Values estimated by a neural network (not first-principles results)

## YAs on an AlGaN2 (10-10) substrate
ML-r2SCAN with HSE06 band edges results
remark: this method failed a lab check
electron Schottky barrier: 1.91 eV

## HfC (100) covered by BiO2 (111)
ML-r2SCAN+rVV10 results
remark: this method failed a lab check
interface separation energy: 2.51 J m-2

## Sc4PdMo (space group P4/mcc), (100) surface
ML-r2SCAN results
surface energy γ: 1.32 J m-2

## In (001)–monolayer MoS2 interface
ML-r2SCAN+rVV10 with HSE06 band edges results
remark: this method failed a lab check
electron Schottky barrier: 0.34 eV

## strontium orthogermanate (Sr2GeO4) (space group P2_1/c)
ML-r2SCAN results
orientation-averaged linear expansion coefficient α(300 K): 11.4 10⁻⁶/K

## Re1 Ta2 (space group I4/mmm), (105) slab
an ML model of the study of adsorption in HSE06 (starting from r2SCAN's structures) results
Ead of H using HSE06: -1.15 eV

## Cd2 H3 I1 (space group P-3m1), (10-12) slab, from the bulk band edges
ML-r2SCAN results
E_vac − E_VBM: 5.63 eV

## silver(I) fluorosulfate (AgSO3F) (space group C2/m)
ML-r2SCAN+rVV10 results
valence-band hole effective mass: 3.7 m_0